Estimates, from a fitted model

Columns: ML-estimated enthalpy of formation [eV/atom]; ML-estimated room-temperature thermal conductivity [W/(cm K)]
Ca(AgS)₂: -1.0 0.011
Si₃Sb: 0.04 0.10
SbBrO: -1.1 0.015
MgTiF₆: -3.7 0.054
Mg3S5: -1.3 0.040
WNi: -0.04 0.41
KSe₂: -0.73 0.009
NaCaFeH₂OF₆ [P2₁/c, no. 14]: -2.7 0.020
RbY₂MnP₃: -1.2 0.023
VPd: -0.20 0.36
Co₀.₉Sr₀.₁O: -1.5 0.040
Ni₀.₉₄Sb₀.₀₆: -0.03 0.47
AlAg₃Se₃: -0.46 0.0029
Zr2SiHg4O8: -2.2 0.015
AlH₂: 0.00 0.13
In2WO6: -2.0 0.10